Surrogate-model predictions

Calculations on Pb(111) on TiSi2(111) (C49 structure) with ML-estimated r²SCAN+rVV10 (remark: this method has passed no lab check, and failed one on pairs that react) yield a work of separation of 1.1 J/m^2.